{"formula": "AgGaSSe", "sg": "Cc", "case": "Se vacancy", "xc": "ML-HSE06", "remark": "further charges may be stable", "acceptor level (0/-1) above Ev [eV]": 1.4}
{"formula": "lithium niobate-type LiTaO3(10−10) covered by Fe(110)", "xc": "ML-r2SCAN+rVV10 with HSE06 band edges", "electron Schottky barrier [eV]": 1.1}